Estimates from a network trained on simulations for possibly hypothetical materials:

With ML-r2SCAN+rVV10 on a learned potential's paths, we obtain for migration of the Zn vacancy in cubic ZnGa6SiAs8 (F-43m) (ion charge: 2, path: the easiest) a migration barrier Em of 2.02 eV.
With ML-r2SCANh, we obtain for tetragonal Mg3Be3Ge6Sb8As4 (I-4) a static dielectric constant κ of 13.5.
Calculations on interstitial Na (Na_i) diffusion in monoclinic NaAlP (C2/m) (ion charge: 3, path: the easiest) with ML-r2SCAN on a learned potential's paths yield a migration barrier Em of 0.27 eV.
Calculations on P21/c As2S3(010) on P63mc BeO(11-20), fit 2 with ML-r2SCAN+rVV10 with HSE06 band edges yield a VBO (film relative to the substrate) of 2.21 eV.
Calculations on amorphous 53TeO2·47SnO2 with ML-r2SCAN+rVV10 (remark: a learned potential made the glass) yield a material density of 5.85 g/cm³.
With ML-r²SCAN, we obtain for the interchange of one Y atom and one In atom in orthorhombic InYN2 (Pmc2_1) (charge: 0) an E_f (close antisite pair) of 0.56 eV.
Calculations on rhombohedral CsLi6AsO6 (R-3m) with ML-r²SCAN yield a κL (avg., isotopically pure, 300 K, r2SCAN-BTE) of 7.2 W m-1 K-1.
Calculations on Fddd TiSi2(001) on P63/mmc MoS2(0001) with ML-r2SCAN+rVV10 with HSE06 band edges (remark: this method failed a lab check) yield a barrier height ΦBn of 0.41 eV.
Calculations on K2Zr2NpS6 (C2/m) with ML-HSE06 yield a predicted E_gap of 0.00 eV.
With ML-r²SCAN, we obtain for triclinic CuPd(SO4)2 (P-1) a bulk modulus of 46.8 GPa.
With ML-r²SCAN, we obtain for tetragonal Am4Al2RuI2O10 (I-4) a bulk modulus of 99 GPa.
Calculations on a film of Hf5Sn3 on O-terminated diamond(001) with ML-r2SCAN with HSE06 band edges (remark: this method failed a lab check) yield a barrier height ΦBn of 2.84 eV.
Calculations on an amorphous SiO2–HfO2 dielectric stack incorporating a layer of Ac–Li–O with cation fractions of 50% Ac and 50% Li with ML-r²SCAN (remark: a learned potential made the glass; this method failed a lab check; the HfO2 is largely crystalline) yield a Vth change of -0.764 V.
With ML-r2SCAN+U, we obtain for monoclinic Mn6Co3CuAg2O18 (C2/m) a bulk modulus of 98 GPa.
Calculations on P6_3/mmc CrSb(10-11) on a Cmcm CrB(010) substrate, coincidence cell 3 with ML-r2SCAN+rVV10 (remark: this method failed a lab check) yield a work of separation of 3.73 J/m^2.
Calculations on triclinic C10H10N2NaO4NbS2 (P-1) with ML-r2SCAN+rVV10 yield a conduction-band effective mass of 8.1 m₀.
Calculations on a NiAl(110) coating on LaScO3(001) (orthorhombic perovskite structure) with ML-r2SCAN+rVV10 with HSE06 band edges yield a barrier height ΦBn of 2.23 eV.
With ML-HSE06 with spin–orbit coupling, we obtain for In0.375Al0.625As0.5P0.5/In0.125Al0.875P0.625Sb0.375 on Al0.6875Ga0.3125P(001) (remark: this method failed a lab check) a CBO (second layer relative to the first layer) of -0.18 eV.
With ML-r²SCAN, we obtain for monoclinic LiSr3OsO6 (C2) (temperature: 300 K) a lattice thermal conductivity without isotope scattering of 2.46 W m-1 K-1.
With ML-r²SCAN, we obtain for RhMg2Zn4 (Cmmm) a bulk modulus of 83 GPa.
Calculations on triclinic MgPPb (P-1) with ML-r²SCAN yield an αV/3 at 300 K of 15.2 10⁻⁶/K.
Calculations on tetragonal Ca2SrIn2O6(103) (I4/mmm) with ML-r²SCAN yield a surface energy of 0.99 J/m^2.
With ML-r2SCAN+rVV10, we obtain for 1L ZrS3 contacted by Nb(110) an unrelaxed work of adhesion of 5.96 J/m^2.
Calculations on tetragonal MgCa2CdS4(001) (I-42m) with ML-r²SCAN yield an ionisation energy of 5.93 eV.